Surrogate-model predictions

We ran surrogate HSE06 on the 1NN complex of As at a site normally held by Si with a single Fe interstitial in diamond cubic Si [Fd-3m] and found that its energy gain upon As_Si(+1) + Fe_i(+1) → As_Si–Fe_i(+2) is -0.45 eV.
We ran ML-HSE06 on the C_O-Li_i complex in monoclinic ZrO2 [P21/c] and found that its neutral complex dissociation energy is 2.6 eV.